Surrogate-model predictions

formula, space group, system, method, result
GaP, F-43m, "Br atom at an interstitial site, q = +1, zinc-blende", ML-estimated HSE06, migration barrier 1.31 eV
wurtzite GaN, -, interstitial Ni atom in the +3 charge state, estimated r2SCAN, migration energy 1.35 eV
Al2O3, R-3c, "Ta migration by the vacancy mechanism, corundum, on Al's site, paired with a vacancy of Al, charge -1", ML-estimated r2SCAN, diffusion barrier 2.74 eV
YOF, R-3m, "+2 state of Ru_i, rhombohedral", ML-predicted r2SCAN, migration barrier 2.28 eV
MgO, Fm-3m, "interstitially diffusing S carrying total charge -2, rock-salt", ML-estimated r2SCAN, hopping barrier for long-range diffusion 1.89 eV
SiC, -, "N atom at an interstitial site with charge +1, 4H", ML-HSE06, migration barrier 2.63 eV
Cu2O, Pn-3m, "interstitial B diffusion, cuprite, charge +1", estimated HSE06, migration barrier 1.16 eV
AlAs, F-43m, "Ta interstitial in the +5 charge state, zinc-blende", surrogate r2SCAN, activation energy for migration 2.32 eV
Si, Fd-3m, "interstitial iron diffusion, diamond-cubic, charge +2", estimated HSE06, migration barrier 0.82 eV
SnO2, P42/mnm, "Hf migration by the interstitial mechanism, rutile, charge +3", ML-predicted r2SCAN, kinetic barrier to long-range diffusion 1.34 eV
HfO2, Pca21, "interstitial arsenic diffusion, polar orthorhombic, charge +3", ML-predicted r2SCAN, migration barrier 2.13 eV
α-quartz SiO2, -, "B atom at an interstitial site, q = +1", ML-r2SCAN, rate-limiting migration barrier 1.37 eV